These calculated values have been blurred a little, so none is exact.

Method: approximate r2SCAN; property: transition level above valence band (-1/-2); structure: the (Si_Al–O_N) defect complex in wurtzite aluminium nitride (remark: at or just beyond a band edge in HSE06); value: about 5.0 eV.
For the transition level above valence band (0/-2) of a vacancy of Hf next to a vacancy of O in HfO2 (Pca21) (remark: the host may rearrange around v_Hf–v_O(0)), approximate r2SCAN yields about 0.5 eV.
Evaluating the transition level above valence band (0/-2) for the Ge_Si defect in beta-trisilicon tetranitride with approximate r2SCAN gives 4.3 eV.
Entry for the (Fᵢ–Sc_Hf) defect complex in baddeleyite-type hafnium dioxide (remark: the host may rearrange around Sc_Hf–F_i(-1); Sc_Hf–F_i can rearrange into a lower defect): approximate PBE0 transition level above valence band (-1/-2) = 2.01 eV.
Evaluating the transition level above valence band (+3/+2) for the (Si_Sc–Si_Sc) defect complex in cubic scandium(III) oxide with approximate r2SCAN gives about 0.1 eV.
The approximate r2SCAN functional places the transition level above valence band (0/-1) for B on N's site in h-BN (P63/mmc) at about 2.93 eV.
With exchange and correlation described by approximate PBE0, the transition level above valence band (+1/0) for Li on Al's site next to Ti on Al's site in wurtzite AlN (P63mc) is about 0.85 eV.
The approximate r2SCAN functional places the transition level above valence band (0/-1) for the (Mn_Ga–As_N) defect complex in wurtzite gallium(III) nitride (P6₃mc) at 2.56 eV.
For reference, the approximate PBE0 transition level above valence band (+1/0) for the (Fᵢ–Mo_In) defect complex in bixbyite indium sesquioxide is 2.68 eV.
Entry for the (Sr_Hf–C_O) defect complex in ordered Hf₀.₅Zr₀.₅O₂ (Pc, ordered alloy): approximate r2SCAN transition level above valence band (0/-1) = about 2.7 eV.
Applied to the (V_C–S_C) defect complex in 4H-carborundum, approximate HSE06 gives the transition level above valence band (+1/0) as 1.76 eV.
Modelling the (Ti_Al–F_O) defect complex in corundum (aluminium oxide) with approximate HSE06, one finds that the transition level above valence band (+2/+1) is 3.5 eV.
Next is the (Mg_Si–Ge_Si) defect complex in α-quartz silicon dioxide, where approximate HSE06 puts the transition level above valence band (-1/-2) at 2.97 eV.
We consider the (F_O–B_Si) defect complex in hafnium orthosilicate (I4₁/amd), for which the approximate HSE06 transition level above valence band (0/-2) is 6.95 eV.
Checked the approximate PBE0 transition level above valence band (+2/+1) for Ti on Hf's site next to a vacancy of O in HfSiO4 (I41/amd) and got about 3.7 eV.
